| Formula | Symmetry | Functional | Remark | Result |
|---|---|---|---|---|
| bilayer Sr3Si4O10(OH)2 | - | ML-r2SCAN+rVV10 | this method failed a lab check | separation work 0.327 J/m² |
| C11H10Cl2O2S2 | #2 | ML-r2SCAN+rVV10 | - | average electron effective mass 5.8 mₑ |